Surrogate-model predictions

film of Sc(0001) on SrVO3(110) by ML-predicted r2SCAN+rVV10 (remark: this method has passed no lab check, and failed one on pairs that react) → ideal work of separation 3.4 J m⁻²
P4/mbm Ta3B2(110) on P6/mmm YCo5(0001) by ML-predicted r2SCAN+rVV10 → ideal work of separation 4.7 J m⁻²
I4/m Nb5Se4(110) on R3m Ga3PO7(11-20) by ML-predicted r2SCAN+rVV10 (remark: this method failed a lab check: work of separation) → ideal work of separation 1.7 J m⁻²
Fd-3m ZnRh2O4(110) on F-43m TiPtSn(110) by ML-predicted r2SCAN+rVV10 → ideal work of separation 4 J m⁻²
film of Au(111) on Ta2B(101) by ML-predicted r2SCAN+rVV10 (remark: this method has passed no lab check, and failed one on pairs that react) → ideal work of separation 3.5 J m⁻²
hexagonal MoSe2(0001) with an orthorhombic PbCl2(001) overlayer by ML-predicted r2SCAN+rVV10 → ideal work of separation 0.3 J m⁻²
tetragonal WSi2(110) with a hexagonal Zr5Si3(0001) overlayer by ML-predicted r2SCAN+rVV10 → ideal work of separation 3.9 J m⁻²
cubic LaTe(100) with an orthorhombic BaPd(010) overlayer by ML-predicted r2SCAN+rVV10 → ideal work of separation 0.8 J m⁻²
cubic Nb3Sn(111) with a hexagonal Co(10-11) overlayer by ML-predicted r2SCAN+rVV10 → ideal work of separation 3.8 J m⁻²
orthorhombic ZnSiN2(100) with a rhombohedral RbYS2(10-11) overlayer by ML-predicted r2SCAN+rVV10 → ideal work of separation 0.6 J m⁻²
cubic NbRuSb(100) with a tetragonal Y2BiO2(001) overlayer by ML-predicted r2SCAN+rVV10 (remark: this method failed a lab check: work of separation) → ideal work of separation 2.1 J m⁻²
cubic LiI(100) with a trigonal TiSe2(0001) overlayer by ML-predicted r2SCAN+rVV10 (remark: this method failed a lab check: work of separation) → ideal work of separation 0.2 J m⁻²